Calculated results with some random noise added

monoclinic HfO2, nearest-neighbor pair of fluorine substituting for oxygen and barium in place of one hafnium atom by approximate HSE06 (remark: the host may rearrange around Ba_Hf–F_O(+1)) => transition level above valence band (+1/-1) 1.35 eV
silicon, nearest-neighbor pair of a H_i interstitial and palladium at a silicon site by approximate HSE06 => transition level above valence band (0/-1) 0.59 eV
α-quartz SiO2, Zr_Si-F_i pair by approximate HSE06 (remark: Zr_Si–F_i(+1) can rearrange into a lower defect; Zr_Si–F_i can rearrange into a lower defect; the host may rearrange around Zr_Si–F_i(+1)) => ε(+1/0) − E_V 0.62 eV
2H-WSe2, phosphorus in place of one selenium atom beside phosphorus on the selenium site by approximate HSE06 (remark: P_Se–P_Se(-1) has its parts in two layers; P_Se–P_Se(-2) has its parts in two layers) => thermodynamic charge transition level (-1/-2) from the valence band 0.39 eV
hexagonal GaN, Ge on Ga's site next to a vacancy of N by approximate HSE06 => energy of the +1/0 transition above the valence band top 2.84 eV
α-Al2O3, Si on the Al sublattice as a nearest neighbour of Cl substituting for O by approximate HSE06 (remark: Cl_O–Si_Al(-2) has rearranged away from the named sites; the host may rearrange around Cl_O–Si_Al(-2)) => energy of the -1/-2 transition above the valence band top 7.5 eV
BN [F-43m], missing N atom by approximate HSE06 (remark: v_N can rearrange into a lower defect) => transition level for +1/0 relative to the VBM 4.66 eV
beta-Ga2O3 [C2/m], Ca on the Ga sublattice directly beside substitutional Zn on the Ga site by approximate HSE06 => (0/-1) level measured from the valence band maximum 0.86 eV
orthorhombic Si2N2O, Al_Si-V_N complex by approximate HSE06 (remark: Al_Si–v_N can rearrange into a lower defect) => E(0/-1) − E_VBM 4.14 eV
wurtzite AlN, complex of a C_N substitution and a H_i interstitial by approximate HSE06 => 0/-2 level, VBM-referenced 4.04 eV
crystalline InGaZnO4, with Ga and Zn ordered in rows, V_Zn vacancy by approximate HSE06 (remark: the host may rearrange around v_Zn(+1); a lower state of v_Zn(+1) may be missing) => ε(+1/-2) referenced to the valence band edge 1.22 eV
2H-MoS2 [P63/mmc], F_S-V_Mo complex by approximate HSE06 (remark: F_S–v_Mo(-3) may not be converged; at or just beyond a band edge in HSE06) => location of ε(-2/-3) above the valence band edge 1.55 eV